# Properties predicted by machine learning for possibly hypothetical materials (not first-principles results)

Formula  Space group  Case  Functional  Remark  Transition level above valence band (+1/0) [eV]
monoclinic LiTiO(SbO₄)  C2/c  Mg substitutional on Li  ML-r2SCAN with HSE06 band edges  further charges may be stable  3.81
cubic GaN (gallium(III) nitride)  F-43m  native N interstitial  ML-DFT-HSE06  further charges may be stable  2.13